# Surrogate-model predictions (not first-principles results)

Q: What does ML-HSE06 give for Mg₄Al₂Te₇ (C2, No. 5)?
A: The formation energy is -0.85 eV per atom.